Approximate values: calculated results with some random noise added.

Approximate DFT-r2SCAN predicts the solute-vacancy binding energy (positive if they attract) for Mn migration by the vacancy mechanism in Ru (P63/mmc, hcp, on Ru's site, paired with a vacancy of Ru) to be about 0.10 eV.
For magnesium substituted for aluminum or gallium at the interface between Al0.25Ga0.75As and the GaAs(001) substrate (1.56×10¹⁴ atoms/cm²), the approximate DFT-HSE06 partition energy (inside Al0.25Ga0.75As less inside GaAs) is 0.05 eV.
With exchange and correlation described by approximate PBE0, the transition level above valence band (-1/-3) for a H(i)-C(O) pair in α-alumina (R-3c, No. 167) (remark: the host may rearrange around C_O–H_i(-3)) is 7.92 eV.
The table lists the approximate r²SCAN+rVV10 with HSE06 band edges valence offset (film less substrate) for Zr2N2S(0001) on a SrHBr(001) substrate as 1.84 eV.
The approximate DFT-HSE06 result for the segregation energy (from the interior of Si0.5Ge0.5) of N in place of Ge or Si at the interface of Si0.5Ge0.5 on Si(001) (1.69×10¹⁴ per cm²) (remark: another sort of site lies lower; the alloy is an ordered stand-in) is -0.42 eV.
